Estimates for ideal, clean interfaces

{"formula": "Pd (001) in contact with KCl (001)", "xc": "ML-predicted r2SCAN+rVV10", "remark": "this method failed a lab check: a work of adhesion's change between two substrates", "separation work [J/m^2]": 0.56}
{"formula": "P42/mnm IrO2(100) on P63/mmc VP(10-10)", "xc": "ML-predicted r2SCAN+rVV10", "ideal work of separation (W_sep) [J/m^2]": 3.35}
{"formula": "Ga (010) in contact with Nb-terminated Nb2AlC (0001)", "xc": "ML-predicted r2SCAN+rVV10", "remark": "this method has passed no lab check, and failed one on pairs that react", "separation work [J/m^2]": 3.92}
{"formula": "VB2 (10-11)/ZrPtGe (001)", "xc": "ML-predicted r2SCAN+rVV10", "ideal work of separation (W_sep) [J/m^2]": 3.02}
{"formula": "Bi2Al4O9 (001)/tetragonal BaTiO3 (100)", "xc": "ML-predicted r2SCAN+rVV10", "ideal work of separation (W_sep) [J/m^2]": 0.98}
{"formula": "NiSi2 (111)/Cu3Au (111)", "xc": "ML-predicted r2SCAN+rVV10", "ideal work of separation (W_sep) [J/m^2]": 2.6}
{"formula": "Fd-3m Pd13Te3(111) on P-6m2 TaN(10-10)", "xc": "ML-predicted r2SCAN+rVV10", "ideal work of separation (W_sep) [J/m^2]": 1.76}
{"formula": "TbAs (100)/AuZn (100)", "xc": "ML-predicted r2SCAN+rVV10", "ideal work of separation (W_sep) [J/m^2]": 1.55}
{"formula": "P63/mmc Be(0001) on R-3m NaInS2(10-11)", "xc": "ML-predicted r2SCAN+rVV10", "remark": "this method failed a lab check: work of separation", "ideal work of separation (W_sep) [J/m^2]": 0.5}
{"formula": "Na2S (111)/Sr2NI (11-20)", "xc": "ML-predicted r2SCAN+rVV10", "ideal work of separation (W_sep) [J/m^2]": 0.42}
{"formula": "Sr (001) in contact with Nb2C (01−12)", "xc": "ML-predicted r2SCAN+rVV10", "remark": "this method has passed no lab check, and failed one on pairs that react", "separation work [J/m^2]": 1.48}
{"formula": "Pt (110)/Th2N2Te (101)", "xc": "ML-predicted r2SCAN+rVV10", "remark": "this method failed a lab check: work of separation", "ideal work of separation (W_sep) [J/m^2]": 2.22}
{"formula": "Cd (10-10)/Ni3N (11-21)", "xc": "ML-predicted r2SCAN+rVV10", "ideal work of separation (W_sep) [J/m^2]": 2.53}
{"formula": "Pm-3m NbIr3(111) on P-31m PbSb2O6(11-20)", "xc": "ML-predicted r2SCAN+rVV10", "remark": "this method failed a lab check: work of separation", "ideal work of separation (W_sep) [J/m^2]": 2.59}
{"formula": "PdGa (100)/tetragonal MoO2 (001)", "xc": "ML-predicted r2SCAN+rVV10", "ideal work of separation (W_sep) [J/m^2]": 1.74}
{"formula": "I4/mmm Ca4P2O(001) on P4/nmm Ba2OTe(001)", "xc": "ML-predicted r2SCAN+rVV10", "ideal work of separation (W_sep) [J/m^2]": 0.43}
{"formula": "P42/nmc ZrO2(001) on P4/nmm Bi2OS2(001)", "xc": "ML-predicted r2SCAN+rVV10", "ideal work of separation (W_sep) [J/m^2]": 0.39}
{"formula": "TiSi (110)/ferroelectric orthorhombic ZrO2 (100)", "xc": "ML-predicted r2SCAN+rVV10", "remark": "this method failed a lab check: work of separation", "ideal work of separation (W_sep) [J/m^2]": 1.4}
{"formula": "RuAl (110) in contact with RuSi (110)", "xc": "ML-predicted r2SCAN+rVV10", "remark": "this method has passed no lab check, and failed one on pairs that react", "separation work [J/m^2]": 4.42}
{"formula": "FeB (210)/bcc W (110)", "xc": "ML-predicted r2SCAN+rVV10", "ideal work of separation (W_sep) [J/m^2]": 4.68}
{"formula": "PtSe2 (0001)/AgInO2 (01-12)", "xc": "ML-predicted r2SCAN+rVV10", "remark": "this method failed a lab check: work of separation", "ideal work of separation (W_sep) [J/m^2]": 0.57}
{"formula": "CaSb2O6 (10-12)/WO3 (001)", "xc": "ML-predicted r2SCAN+rVV10", "ideal work of separation (W_sep) [J/m^2]": 0.7}
{"formula": "ZrW2 (100)/LaZn (110)", "xc": "ML-predicted r2SCAN+rVV10", "ideal work of separation (W_sep) [J/m^2]": 3.35}
{"formula": "R-3m PdCoO2(0001) on P63/mmc Ti3AlC2(0001)", "xc": "ML-predicted r2SCAN+rVV10", "ideal work of separation (W_sep) [J/m^2]": 7.03}